Surrogate-model predictions

| compound | symmetry | case | functional | remark | result |
|---|---|---|---|---|---|
| molybdenite (MoS2) | P63/mmc | interstitial K next to interstitial O | ML-HSE06 | - | binding energy of the neutral pair 0.24 eV |
| monoclinic HfO2 | - | F_O substitutional defect directly beside substitutional As on the Hf site | ML-HSE06 | - | pair binding energy for a Fermi level at the host's own trapped hole's level 0.02 eV |
| Al2O3 | - | diffusing P interstitials, q = +1, θ-phase | ML-predicted r2SCAN | - | migration barrier 0.64 eV |
| hexagonal La<sub>2</sub>O<sub>3</sub> | P-3m1 | interstitial vanadium atom next to substitutional Nb on the La site | ML-estimated HSE06 | - | binding energy (positive if they attract) (Nb_La(0) + vanadium_i(0) → Nb_La–vanadium_i(0)) 1.11 eV |
| 3C-SiC | F-43m | S_C-O_i pair | surrogate HSE06 | - | pair binding energy at total charge 0 0.07 eV |
| α-quartz GeO2 | P3121 | nearest-neighbor pair of an extra, interstitial Cl atom and substitutional Mg on the Ge sublattice | estimated HSE06 | shallow levels aren't counted | position of the +2/+1 level above the VBM 0.3 eV |
| zinc-blende GaP | - | substitutional phosphorus on the gallium sublattice paired with a nickel atom at an interstitial site | ML-predicted HSE06 | shallow levels aren't counted | transition level for +2/+1 relative to the VBM 0.86 eV |
| bixbyite In2O3 | Ia-3 | Li atom at an interstitial site beside an O vacancy | ML-predicted HSE06 | shallow levels aren't counted | position of the +3/+2 level above the VBM 2.25 eV |
| zincite (ZnO) | - | complex of a sulfur atom occupying an oxygen site and a chlorine atom at an interstitial site | ML-predicted HSE06 | - | binding energy for all-neutral constituents 0.07 eV |
| zinc-blende GaSb | F-43m | 1NN complex of one Cl atom in place of a host Sb atom with the Ge-on-Ga substitution | ML-estimated HSE06 | - | E_B (neutral) 0.57 eV |
| CaF2 | Fm-3m | -1 state of Y_Ca + V_Ca complex, fluorite-type | estimated r2SCAN | - | kinetic barrier to long-range diffusion 2.77 eV |
| sphalerite ZnSe | - | complex of F at an interstitial site and the Li_i defect at nearest-neighbour separation | ML-HSE06 | - | binding energy (positive if they attract) (F_i(-1) + Li_i(+1) → F_i–Li_i(0)) 0.63 eV |
| low quartz (SiO2) | - | Ga occupying one Si site paired with an extra H atom between lattice sites at nearest-neighbour distance | ML-predicted HSE06 | - | equilibrium binding energy at the conduction band's bottom -0.81 eV |
| wurtzite AlN | P63mc | complex of a phosphorus atom occupying a nitrogen site and a hydrogen interstitial | surrogate HSE06 | - | binding energy of the neutral pair 0.3 eV |
| sinoite (Si2N2O) | - | single Ga atom replacing Si paired with O substituting for N at nearest-neighbour distance | surrogate HSE06 | - | binding energy of the 0 complex 1.58 eV |
| BN | F-43m | Pt(i) in the +2 charge state, zinc-blende | estimated r2SCAN | - | rate-limiting migration barrier 2.31 eV |
| diamond (C) | - | Ga on the C site paired with a Cu interstitial | surrogate HSE06 | shallow levels aren't counted | ε(0/-1) − E_V 4.75 eV |
| monoclinic ZrO2 | - | Ti substituting for Zr beside S replacing an O atom | ML-predicted HSE06 | - | reaction energy gain for S_O(+2) + Ti_Zr(0) → S_O–Ti_Zr(+2) 0.79 eV |
| HfZrO4 | Pc | Ge substituting for Zr and substitutional Al on the Zr site side by side, an ordered alloy | estimated HSE06 | - | pair binding energy (Al_Zr(-1) + Ge_Zr(0) → Al_Zr–Ge_Zr(-1)) 0.34 eV |
| Ge | - | Ta_i, q = +2, diamond-cubic | ML-r2SCAN | - | diffusion barrier 1.71 eV |
| BAs | F-43m | interstitial C atoms, q = +2, zinc-blende | surrogate HSE06 | - | migration barrier 1.25 eV |
| wurtzite GaN | - | Se on N's site next to interstitial N | estimated HSE06 | - | binding energy of the pair in charge state +2 -1.78 eV |
| bixbyite Y2O3 | - | Ge atom at an interstitial site in the -2 charge state | ML-r2SCAN | - | activation energy for migration 1.33 eV |
| hafnon, HfSiO4 | - | nearest-neighbor pair of interstitial sodium and an Al_Hf substitution | surrogate HSE06 | - | binding energy (attraction positive) for Al_Hf(-1) + Na_i(-1) → Al_Hf–Na_i(-2) 0.11 eV |